Estimated by a model fitted to DFT

{"formula": "wurtzite GaN", "case": "Nb occupying one Ga site immediately neighbouring Ta on the Ga sublattice", "xc": "surrogate HSE06", "remark": "shallow levels aren't counted", "+1/0 level, VBM-referenced [eV]": 2.91}
{"formula": "α-Al2O3", "case": "complex of beryllium replacing an aluminum atom and substitutional nitrogen on the oxygen sublattice", "xc": "surrogate HSE06", "remark": "shallow levels aren't counted", "location of ε(0/-1) above the valence band edge [eV]": 2.22}
{"formula": "wurtzite BeO", "sg": "P63mc", "case": "B on Be's site next to P on O's site", "xc": "estimated HSE06", "remark": "shallow levels aren't counted", "thermodynamic +1/0 level above the valence band [eV]": 2.35}
{"formula": "zinc-blende ZnS", "sg": "F-43m", "case": "complex of Y occupying one Zn site and H at an interstitial site at nearest-neighbour separation", "xc": "surrogate HSE06", "remark": "shallow levels aren't counted", "transition level for +2/0 relative to the VBM [eV]": 1.56}
{"formula": "β-Ga2O3", "case": "Mo on Ga's site next to W on Ga's site", "xc": "estimated HSE06", "remark": "shallow levels aren't counted", "thermodynamic charge transition level (+1/0) from the valence band [eV]": 3.44}
{"formula": "wurtzite AlN", "case": "Te on the N site beside a B atom occupying an Al site", "xc": "ML-predicted HSE06", "remark": "shallow levels aren't counted", "ε(0/-1) above the valence band maximum [eV]": 5.25}
{"formula": "HfZrO4", "sg": "Pc", "case": "Ti_Hf-Zn_Hf complex, an ordered alloy", "xc": "estimated HSE06", "remark": "shallow levels aren't counted", "location of ε(+3/+2) above the valence band edge [eV]": 0.33}
{"formula": "hexagonal BN", "case": "nearest-neighbor pair of an Y_B substitution and Si replacing a B atom", "xc": "ML-estimated HSE06", "remark": "shallow levels aren't counted", "0/-1 ionization level above the VBM [eV]": 3.79}
{"formula": "crystalline InGaZnO4, with Ga and Zn ordered in rows", "case": "V_O-Mn_i complex", "xc": "ML-HSE06", "remark": "shallow levels aren't counted", "energy of the +3/+2 transition above the valence band top [eV]": 1.8}
{"formula": "bulk 2H-MoS2", "case": "complex of P in place of one S atom and Te in place of one S atom", "xc": "ML-predicted HSE06", "remark": "shallow levels aren't counted", "ε(0/-1) referenced to the valence band edge [eV]": 0.17}
{"formula": "B1 MgO", "case": "iron in place of one magnesium atom next to a P_Mg substitution", "xc": "estimated HSE06", "remark": "shallow levels aren't counted", "(-1/-2) level measured from the valence band maximum [eV]": 6.07}
{"formula": "zinc-blende SiC", "case": "carbon at a silicon site next to a chlorine atom occupying a silicon site", "xc": "estimated HSE06", "remark": "shallow levels aren't counted", "+2/+1 level, VBM-referenced [eV]": 1.2}
{"formula": "rutile GeO2", "sg": "P42/mnm", "case": "nearest-neighbor pair of Ga substituting for Ge and Ga substituting for Ge", "xc": "estimated HSE06", "remark": "shallow levels aren't counted", "0/-1 charge-state transition energy above the VBM [eV]": 0.66}
{"formula": "cubic InP", "sg": "F-43m", "case": "interstitial C atom as a nearest neighbour of S on the P sublattice", "xc": "ML-estimated HSE06", "remark": "shallow levels aren't counted", "position of the 0/-1 level above the VBM [eV]": 1.26}
{"formula": "rutile TiO2", "case": "substitutional Nb on the Ti sublattice next to Te on the O site", "xc": "ML-predicted HSE06", "remark": "shallow levels aren't counted", "transition level above valence band (+3/+1) [eV]": 1.37}
{"formula": "zinc-blende CdTe", "case": "nearest-neighbor pair of substitutional P on the Cd sublattice and substitutional Al on the Cd sublattice", "xc": "estimated HSE06", "remark": "shallow levels aren't counted", "E(+2/0) − E_VBM [eV]": 1.03}